Wherever a method is named below, the value is a machine-learned estimate of what it would give, not a calculation or measurement. Some random noise has been added.

Based on ML-predicted r2SCAN, the interface segregation energy (referenced to the dopant inside the semiconductor, negative if the best interface site attracts it) for Te on the Si sublattice at the YGe/Si(100) interface (remark: an idealized interface) is estimated at -2.57 eV.
For a single Zr interstitial where Nb$_{3}$Ge meets Ge(110) (remark: an idealized interface), the dopant segregation energy at the ML-predicted r2SCAN level of theory is -3.30 eV.
The binding energy for neutral defects (positive = bound) for Mn(i)–Pt(i) in zinc-blende Si0.5Ge0.5 (an ordered alloy), according to ML-predicted HSE06, is 0.8 eV.
The table lists the ML-predicted HSE06 binding energy Eb (neutral defects, positive = bound) for Be_Ti–Cl_O in rutile TiO2 (P4_2/mnm) as 4.2 eV.
For the Au_i–Li_Zr complex in monoclinic zirconium dioxide, the E_b (energy released on pairing) for neutral defects at the ML-predicted HSE06 level of theory is 3.7 eV.
Q: What is the ML-predicted r2SCAN relaxed work of separation for the Fe(110)/PdCoO$_{2}$(01$\bar{1}$2) junction incorporating 2.3e14 atoms/cm² of Cr (remark: not checked against measurements)? A: 2.7 J m⁻².
The entry for the vacancy-centred BiS3V cluster in diamond-cubic Ge (Fd$\bar{3}$m) records the ML-predicted HSE06 total neutral-cluster binding energy as 8.19 eV.
Evaluating the association energy for neutral pair from neutral constituents (isolated defects minus complex) for an interstitial cobalt atom paired with a substitutional fluorine impurity (Co_i–F_Ge) in Ge with ML-predicted HSE06 gives 1.97 eV.
ML-predicted HSE06 puts the binding energy of the added interstitial for an interstitial Hf atom bound to a dopant-vacancy complex of composition Mg3V in diamond cubic Si (Fd-3m) (remark: all defects neutral) at about 2.1 eV.
For the V$_{3}$B$_{2}$ (relaxed from COD 1510850)/Si(111) heterointerface hosting the Ni_i defect (remark: an idealized interface), the interfacial dopant segregation energy expected from ML-predicted r2SCAN is -1.7 eV.
Estimated binding energy (positive if they attract) (between neutral defects) for Li on W's site next to interstitial H in 2H-WSe2 (P63/mmc) (ML-predicted HSE06): 1.5 eV.
For Ca on Ti's site next to Ru on Sr's site in tetragonal SrTiO3 (I4/mcm), we find the ML-predicted HSE06 E_b (neutral defects, > 0 is attractive) to be 2.9 eV.
The binding energy Eb (neutral pair from neutral constituents, positive means attraction) obtained with ML-predicted HSE06 for a Zn–Pt defect pair (Zn_{i}–Pt_{La}) in hexagonal La2O3 is 2.7 eV.
Note on the P–B complex (P_Ga–B_i) in beta-gallium sesquioxide: binding energy (positive if they attract) (between neutral defects) with ML-predicted HSE06 is -0.06 eV.
We report the ML-predicted HSE06 binding energy (positive if they attract) (between neutral defects) for S on Si's site next to interstitial O in zinc-blende SiGe (F-43m, an ordered alloy) as 0.9 eV.
Using ML-predicted r2SCAN, we find that the relaxed interfacial work of separation for Mo(110) deposited over 3.2 S atoms per square nanometre on LaScO$_{3}$(001) (remark: not checked against measurements) is 0.7 J m⁻².
